* NaCe<sub>2</sub>(AsO<sub>4</sub>)<sub>3</sub> (#167): ML-r2SCAN conduction-band effective mass 48 m0
* tantalite (iron(II) tantalate), iron hopping between interstitial positions, ion charge: 2, path: the easiest: ML-r²SCAN+U on a learned potential's paths barrier height for migration 1.83 eV
* Cd<sub>2</sub>TeSe (#33), temperature: 300: ML-r²SCAN+rVV10 isotopically pure average lattice thermal conductivity at 300 K (r2SCAN, BTE) 3.10 W m-1 K-1
* In(101) on Sc-ended ScB2(11−21) (aluminium diboride structure): ML-r²SCAN+rVV10 (remark: this method failed a lab check) interfacial cleavage energy 1.74 J m-2
* Ge<sub>0.94</sub>Mg<sub>0.06</sub>O<sub>1.716</sub>N<sub>0.149</sub> glass: an ML model of a learned potential density 3.38 g/cm^3
* β-Al<sub>1.5</sub>In<sub>0.5</sub>O<sub>3</sub>/β-AlIn<sub>0.25</sub>Ga<sub>0.75</sub>O<sub>3</sub> on a (001) β-Al<sub>0.5</sub>Ga<sub>1.5</sub>O<sub>3</sub> substrate: an ML model of a dielectric-dependent hybrid + spin-orbit coupling (remark: this method failed a lab check) ΔE<sub>c</sub> (β-AlIn<sub>0.25</sub>Ga<sub>0.75</sub>O<sub>3</sub> relative to β-Al<sub>1.5</sub>In<sub>0.5</sub>O<sub>3</sub>) -0.25 eV
* Ba<sub>2</sub>Sc<sub>2</sub>O<sub>2</sub>Se<sub>3</sub> (#12): ML-r²SCAN+rVV10 (remark: without LO-TO splitting) highest-frequency Γ mode without LO–TO splitting 632 1/cm
* NiIrO<sub>4</sub> (#109): ML-HSE06 (remark: without LO-TO splitting) highest-frequency Γ mode without LO–TO splitting 774 1/cm
* La(111) on SrO(001) (rock salt structure): ML-r²SCAN+rVV10 (remark: this method failed a lab check) interfacial cleavage energy 0.92 J m-2
* BaAg<sub>6</sub>Sn<sub>2</sub> (#123): ML-r2SCAN Drude plasma frequency 4.91 eV
* MgSc<sub>4</sub>Ga<sub>4</sub>Au<sub>6</sub> (#164): ML-r2SCAN bulk modulus B 107 GPa
* Mg5In2Ga2Si3O17 (P-1): ML-r2SCAN predicted VBM–CBM gap 3.80 eV
* Fm-3m Al(111) on P63/mmc AgAlO2(11-20): ML-r²SCAN+rVV10 (remark: this method failed a lab check) work of separation (WoS) 1.97 J m-2
* MgWO<sub>4</sub>(11-1)/Si<sub>2</sub>N<sub>2</sub>O(010) stack: ML-r²SCAN+rVV10 with HSE06 band edges ΔE<sub>v</sub> (MgWO<sub>4</sub> relative to Si<sub>2</sub>N<sub>2</sub>O) -1.86 eV
* As<sub>19</sub>Ga<sub>10</sub>Si<sub>6</sub>S<sub>65</sub> glass: an ML model of a learned potential density 2.69 g/cm^3
* Nb<sub>2</sub>Se<sub>2</sub>IBr (#44): ML-r²SCAN+rVV10 m<sub>h</sub> 5.4 m0
* CuGe<sub>4</sub> (#125): ML-r²SCAN+rVV10 Drude plasma frequency 6.61 eV
* C<sub>14</sub>H<sub>9</sub>Cl<sub>2</sub>NO (#4): ML-HSE06 predicted VBM–CBM gap 3.72 eV
* Pu<sub>2</sub>Al<sub>3</sub>Si<sub>4</sub>(110) (#64): an ML model of the study of adsorption in HSE06+D4 (starting from r²SCAN's structures) CO adsorption energy (HSE06+D4) -1.16 eV
* Si/Si<sub>0.78125</sub>Ge<sub>0.21875</sub> on a (110) Ge substrate: ML-HSE06 + spin-orbit coupling (remark: this method failed a lab check) ΔE<sub>c</sub> (Si<sub>0.78125</sub>Ge<sub>0.21875</sub> relative to Si) 0.12 eV
* Zn<sub>2</sub>Ge<sub>2</sub>AsP<sub>3</sub> (#5): ML-r²SCAN+rVV10 G-modulus 53 GPa
* PbBi4Te5 (R-3m): ML-HSE06 predicted VBM–CBM gap 0.27 eV
* CuZn(110) (#123): ML-r²SCAN+rVV10 work function 4.80 eV
* HfO<sub>2</sub>(010) (Pbca) with a CuInSe<sub>2</sub>(110) overlayer: ML-r²SCAN+rVV10 (remark: this method failed a lab check) work of separation (WoS) 0.93 J m-2